Properties predicted by machine learning for materials that may not exist (not calculations).

formula & symmetry & theory & result \\
\hline
orthorhombic ZrVCr₁₄FeSn₃ & Cmmm, #65 & ML-r²SCAN & spin polarization at the Fermi level 0 % \\
orthorhombic Pa₂NiB₁₀ (protactinium nickel boride) & Pbam, #55 & ML-r²SCAN & light transmittance τv of a 10 nm layer 32.0 % \\
monoclinic Ni₂RhSe₆ (nickel rhodium selenide) & C2/m, #12 & ML-r2SCAN+rVV10 & −ε′/ε″ (633 nm) 0.14 \\
monoclinic intermetallic Co₆NiGa₂ & P2/m, #10 & ML-r²SCAN & ωp,max 5.50 eV \\
orthorhombic AcGaS₃ (actinium gallium sulfide) & Ama2, #40 & ML-r2SCAN+rVV10 shifted to the HSE06 gap & long-wavelength limit of the optical refractive index n∞ 2.30 \\
monoclinic MgZnS₂ (magnesium zinc sulfide) & Cm, #8 & ML-r2SCAN+SOC & VB spin splitting 0.00 meV \\
orthorhombic Sr₂MnSb₂ (strontium manganese antimonide) & Cmc2₁, #36 & ML-r2SCAN+rVV10 & valence-band separation Ev1 − Ev2 0.010 eV \\
Zn15Co5Pd4Pt6 & C2/m & ML-r²SCAN & elastic stiffness constant C44 74.0 GPa \\